Note: every value here is a machine-learned estimate of the named method's result; none was calculated or measured. Some random noise has been added.

What does ML-estimated HSE06 give for the binding energy (separated minus paired, all defects neutral) of the nearest-neighbour pair of Li occupying one Ge site and an interstitial Au atom in SiGe, ordered as zinc blende (the real alloy is random)? 3.5 eV.
Modelling Ti2N on Si(001) with a substitutional B atom at the interface (remark: an idealized interface) with ML-estimated r2SCAN, one finds that the segregation energy is about -0.20 eV.
If you need the pairwise binding energy for one Br atom in place of a host O atom directly beside a single W interstitial in bixbyite In2O3 (remark: all defects neutral), ML-estimated HSE06 gives -0.8 eV.
Question: For the nearest-neighbour configuration of the Ag interstitial and a single B atom replacing Ge in germanium (remark: all defects neutral), what is the pairwise binding energy in ML-estimated HSE06? Answer: 0.8 eV.
ML-estimated HSE06 predicts the binding energy (neutral pair relative to its separate neutral parts, positive if bound) for a single O interstitial in the first coordination shell of Ti substituting for Zn in wurtzite ZnO to be 3.2 eV.
With ML-estimated HSE06, the neutral-state binding energy for ZnTe (F-43m) containing the V_Te defect and H at a site normally held by Te as nearest neighbours is 1.6 eV.
For a film of Au(001) on ζ-Fe2N-type W2C(101) with B at an areal density of 10.6 nm^-2 at the interface (remark: this method has passed no lab check, and failed one on pairs that react), the relaxed work of separation (cost per unit area of detaching the film, with the impurity on the more favourable face) expected from ML-estimated r2SCAN+rVV10 is 2.0 J/m2.
Density functional theory with ML-estimated HSE06 puts the interstitial detachment energy (cost of moving the added interstitial far from the cluster, all species neutral) for a vacancy with one Se on neighbouring lattice sites in germanium with Nb at an interstitial site attached at 2.64 eV.
Here the pairwise binding energy for the nearest-neighbour pair of a single Sn atom replacing Ge and an interstitial Nb atom in GeO2 (P3121) (remark: all defects neutral) is given by ML-estimated HSE06 as 1.4 eV.
For reference, the ML-estimated r2SCAN+rVV10 relaxed work of adhesion for Au(001) in contact with β-gallia-type Ga2O3(010) across an interface containing 1.1e15 atoms/cm² of F (remark: this method failed a lab check: a work of adhesion's change between two substrates) is about 1.7 J/m².
The segregation energy (minimum dopant energy over interface sites minus its energy within the semiconductor) obtained with ML-estimated r2SCAN for a single Al atom replacing Si at the interface that SiGe(001) forms with TaSn2 (remark: an idealized interface) is -0.9 eV.
The entry for a layer of Nb(110) on a substrate of ZrO2(100) (polar orthorhombic hafnia structure) with O at a coverage of 1 ML sandwiched between them (remark: this method failed a lab check: a work of adhesion's change between two substrates) records the ML-estimated r2SCAN+rVV10 work of separation (relaxed, with the impurity staying on whichever surface gives the lower energy) as 1.2 J/m2.
Estimated pair binding energy (neutral charge states, negative if unbound) for B substituting for Ge adjacent to Cd occupying one Ge site in germanium (ML-estimated HSE06): 0.53 eV.
Going by ML-estimated HSE06, the defect-defect binding energy for a single Cl atom replacing O adjacent to the Nb_La substitutional defect in rhombohedral LaAlO3 (remark: all defects neutral) should be 0.8 eV.
According to ML-estimated r2SCAN+rVV10, the relaxed separation work (lower of the values for leaving the impurity on the film or on the substrate) for AlPO4(10-12) (berlinite structure) covered first with 1/2 ML of Cl and then with Pb(111) (remark: this method failed a lab check: a work of adhesion's change between two substrates) equals about 0.4 J/m².
Density functional theory with ML-estimated r2SCAN puts the relaxed separation work for an interface holding 10.0 atoms/nm² of O between Al(111) and C49-type HfSi2(101) (remark: not checked against measurements) at 0.67 J/m².
Going by ML-estimated HSE06, the pair binding energy for an interstitial Mn atom and substitutional As on neighbouring sites in Ge (remark: all defects neutral) should be 0.8 eV.
